Li4Al3Zr3V5O25 [#8] by ML-DFT-r2SCAN (remark: without LO-TO splitting) => highest zone-center phonon 997 cm⁻¹
Mg2InSbN4 [#31], Te(Sb) by ML-DFT-HSE06 (remark: further charges may be stable) => transition level above valence band (+1/0) 2.3 eV
HfNbMo6 (010) [#38] by ML-r²SCAN+rVV10 => work function 4.6 eV
Pt3P2S8 [#164], S(Pt), in the growth environment that most promotes this defect by ML-r²SCAN+rVV10 with HSE06 band edges (remark: further charges may be stable) => formation energy with Fermi level in mid gap 1.0 eV